compound & theory & remark & n-type Schottky barrier height [eV] \\
\hline
Os(0001)–ML arsenene interface & ML-r2SCAN+rVV10 with HSE06 band edges & this method failed a lab check & 0.86 \\
TiN(110)–ML InSe interface & ML-r2SCAN+rVV10 with HSE06 band edges & this method failed a lab check & 0.64 \\
Cd(10$\bar{1}$0)–ML GaTe interface & ML-r2SCAN+rVV10 with HSE06 band edges & this method failed a lab check & 0.53 \\
monolayer GaSe on Sn(100) & ML-r2SCAN+rVV10 with HSE06 band edges & this method failed a lab check & 0.86 \\
In(001)–ML SnO interface & ML-r2SCAN+rVV10 with HSE06 band edges & this method failed a lab check & 1.67 \\
Hf(0001)–ML WSi$_{2}$N$_{4}$ interface & ML-r2SCAN+rVV10 with HSE06 band edges & this method failed a lab check & 0.80 \\
monolayer MoSSe (Se side down) on TiS2 & ML-r2SCAN+rVV10 with HSE06 band edges & this method failed a lab check & 1.81 \\
Rh(100)–ML α-In$_{2}$Se$_{3}$ (tetrahedral In down) interface & ML-r2SCAN+rVV10 with HSE06 band edges & this method failed a lab check & 0.14 \\
monolayer BiOI on Ir(111) & ML-r2SCAN+rVV10 with HSE06 band edges & this method failed a lab check & -0.29 \\
Ta$_{2}$Se–ML MoTe$_{2}$ interface & ML-r2SCAN+rVV10 with HSE06 band edges & this method failed a lab check & 0.30 \\
TiN(100)–ML Sb$_{2}$Te$_{3}$ interface & ML-r2SCAN+rVV10 with HSE06 band edges & this method failed a lab check & -0.45 \\
NbSe$_{2}$–ML MoSSe (S side down) interface & ML-r2SCAN+rVV10 with HSE06 band edges & this method failed a lab check & 1.18 \\
RuAl(110)–ML ZrSe$_{3}$ interface & ML-r2SCAN+rVV10 with HSE06 band edges & this method failed a lab check & 0.17 \\
monolayer InSe on Sc(10-10) & ML-r2SCAN+rVV10 with HSE06 band edges & this method failed a lab check & 0.94 \\
monolayer WS2 on CoSi2(110) & ML-r2SCAN+rVV10 with HSE06 band edges & this method failed a lab check & 0.79 \\
monolayer α-In2Se3 (tetrahedral In down) on Re(10-10) & ML-r2SCAN+rVV10 with HSE06 band edges & this method failed a lab check & 0.29 \\
Ag(100)–ML GaTe interface & ML-r2SCAN+rVV10 with HSE06 band edges & this method failed a lab check & 0.45 \\
Rh(100)–ML BiOBr interface & ML-r2SCAN+rVV10 with HSE06 band edges & this method failed a lab check & -0.38 \\
NiAl(110)–ML SnSe$_{2}$ interface & ML-r2SCAN+rVV10 with HSE06 band edges & this method failed a lab check & 0.36 \\
monolayer SnSe2 on PdBi2 & ML-r2SCAN+rVV10 with HSE06 band edges & this method failed a lab check & 0.08 \\
Sn(101)–ML GeS interface & ML-r2SCAN+rVV10 with HSE06 band edges & this method failed a lab check & 1.02 \\
monolayer α-In2Se3 (octahedral In down) on TiC(100) & ML-r2SCAN+rVV10 with HSE06 band edges & this method failed a lab check & -0.37 \\
Cu(110)–ML MoSi$_{2}$N$_{4}$ interface & ML-r2SCAN+rVV10 with HSE06 band edges & this method failed a lab check & 0.00 \\
monolayer MoTe2 on Sc(0001) & ML-r2SCAN+rVV10 with HSE06 band edges & this method failed a lab check & 0.60 \\
TiTe$_{2}$–ML PtTe$_{2}$ interface & ML-r2SCAN+rVV10 with HSE06 band edges & this method failed a lab check & 0.84 \\
Rh(111)–ML Bi$_{2}$Se$_{3}$ interface & ML-r2SCAN+rVV10 with HSE06 band edges & this method failed a lab check & -0.66 \\
monolayer HfS2 on ZrSiSe & ML-r2SCAN+rVV10 with HSE06 band edges & this method failed a lab check & 0.29 \\
TiS$_{2}$–ML HfSe$_{2}$ interface & ML-r2SCAN+rVV10 with HSE06 band edges & this method failed a lab check & 1.03 \\
monolayer WSSe (Se side down) on PtTe & ML-r2SCAN+rVV10 with HSE06 band edges & this method failed a lab check & 1.44 \\
Cd(10$\bar{1}$0)–ML MoSSe (Se side down) interface & ML-r2SCAN+rVV10 with HSE06 band edges & this method failed a lab check & 0.68 \\
WSi$_{2}$(110)–ML PtS$_{2}$ interface & ML-r2SCAN+rVV10 with HSE06 band edges & this method failed a lab check & 1.09 \\
VTe$_{2}$–ML WSe$_{2}$ interface & ML-r2SCAN+rVV10 with HSE06 band edges & this method failed a lab check & 1.30 \\